Values estimated by a neural network:

| compound | space group | functional | result |
|---|---|---|---|
| rhombohedral O | R-3m | ML-r2SCAN | mean linear thermal expansion at 300 K 27 ppm/K |
| hexagonal intermetallic PtEu | P6_3/mmc | ML-r2SCAN, quasi-harmonic to first order | mean linear thermal expansion at 300 K by r2SCAN 12 10⁻⁶/K |
| triclinic C4H6O2S4 | P-1 | ML-r2SCAN, quasi-harmonic to first order | mean linear thermal expansion at 300 K by r2SCAN 24 10⁻⁶/K |
| Nd4VSb3Ru | P-3 | ML-r2SCAN | mean linear thermal expansion at 300 K 11 ppm/K |